These calculated values have been blurred a little, so none is exact.

For an interstitial hydrogen atom at the interface of Al0.5Ga0.5As grown on (001)-oriented GaAs (1.56×10¹⁴ atoms/cm²), the segregation energy (from the interior of GaAs) expected from approximate r2SCAN meta-GGA is about -0.09 eV.
The approximate r2SCAN meta-GGA number for the upper bound on the migration barrier (in all three dimensions) of diffusion of Si-site As via Si vacancies in C54 titanium disilicide is 0.42 eV.
Note that the approximate r2SCAN+rVV10 with HSE06 band edges hole barrier from the lower sheet into the upper for the ZrS2/SnSe2 vdW heterojunction (remark: this method failed a lab check: barrier for holes) is 0.34 eV.
The approximate r2SCAN meta-GGA unrelaxed work of separation for crystalline Ti3ScN4 on top of a-HfO2 (remark: a learned potential made the glass) is about 1.60 J/m².
When a (10-14) grain boundary in Ru with its tight atom taken out is treated with approximate r2SCAN meta-GGA, the segregation energy per defect is about -2.2 eV.
In approximate r2SCAN meta-GGA, the top of the highest hop in which the guest moves associated with diffusion of Ag-site Pd via Ag vacancies in fcc metallic silver is 1.71 eV.
Note on the Sb-doped a-Ni0.50Si0.50/Si contact (sample 4, dopant on Si site 3 in plane 3, with 4 Si neighbors): shift of the electron barrier with approximate r2SCAN (VASP, unrelaxed) is -0.72 eV.
For In0.5Al0.5P on (001) In0.5Ga0.5P with Te substitution for P at the interface (0.78×10¹⁴ atoms/cm²), the segregation energy (from the interior of In0.5Al0.5P) expected from approximate r2SCAN meta-GGA is -0.1 eV.
Question: For Si in place of Al or Ga at the interface of Al0.25Ga0.75N on GaN(0001) (2.85×10¹⁴ per cm²), what is the segregation energy (from the interior of GaN) in approximate HSE06 hybrid DFT? Answer: about 0.12 eV.
In the approximate r2SCAN+rVV10 description of ErAs (100) covered by HoMg (100), the work of separation is about 0.71 J/m².
